Machine-learning estimates, not calculations

With surrogate r2SCAN+rVV10, we obtain for hexagonal BaAg5(0001) deposited on cuprite Cu2O(111) (remark: this method failed a lab check: work of separation) a W_sep of 2.01 J/m2.
With surrogate r2SCAN+rVV10, we obtain for hexagonal TaSi2(10-10) deposited on trigonal SiO2(10-11) (remark: this method failed a lab check: work of separation) a W_sep of 2.77 J/m2.
Calculations on Pm-3m HoRh(110) on Fm-3m Rb2TeCl6(110) with surrogate r2SCAN+rVV10 (remark: this method failed a lab check: work of separation) yield a W_sep of 1.81 J/m2.
With surrogate r2SCAN+rVV10, we obtain for monoclinic LaNbO4(110) deposited on orthorhombic BiTaO4(110) a W_sep of 1.31 J/m2.
Calculations on hexagonal Ti(10-11) deposited on CaCu5-type ThIr5(0001) with surrogate r2SCAN+rVV10 yield a W_sep of 6.79 J/m2.
With surrogate r2SCAN+rVV10, we obtain for Immm V3B4(001) on I4/mcm SrS2(001) (remark: this method failed a lab check: work of separation) a W_sep of 2.85 J/m2.
With surrogate r2SCAN+rVV10, we obtain for P63/mmc Sr(10-10) on Im-3m Li(100) a W_sep of 0.72 J/m2.
With surrogate r2SCAN+rVV10, we obtain for Pnma GeS(100) on I4/mcm BaTe2(100) a W_sep of 0.4 J/m2.
Calculations on cubic GeTe(111) deposited on monoclinic Bi2Se3O10(100) with surrogate r2SCAN+rVV10 yield a W_sep of 0.35 J/m2.
With surrogate r2SCAN+rVV10, we obtain for cubic Mo3Si(110) deposited on orthorhombic Ag2SeO4(011) (remark: this method failed a lab check: work of separation) a W_sep of 3.3 J/m2.
Calculations on rock-salt ThGe(100) deposited on orthorhombic InI(001) with surrogate r2SCAN+rVV10 (remark: this method failed a lab check: work of separation) yield a W_sep of 0.69 J/m2.
Calculations on Pm-3m YAg(110) on F-43m NiMnSb(110) with surrogate r2SCAN+rVV10 yield a W_sep of 2.36 J/m2.
With surrogate r2SCAN+rVV10, we obtain for Ru(0001) on Al2SiO5(101) (andalusite type) (remark: this method failed a lab check: a work of adhesion's change between two substrates) a W_sep of 1.08 J/m2.
Calculations on F-43m AlP(110) on Pbcn CaNb2O6(010) with surrogate r2SCAN+rVV10 yield a W_sep of 1.36 J/m2.
Calculations on cubic ScPtSb(110) deposited on orthorhombic CaCl2(110) with surrogate r2SCAN+rVV10 yield a W_sep of 0.5 J/m2.
Calculations on calcium ferrite-type SrIn2O4(100) deposited on CrVO4-type InVO4(010) with surrogate r2SCAN+rVV10 yield a W_sep of 1.65 J/m2.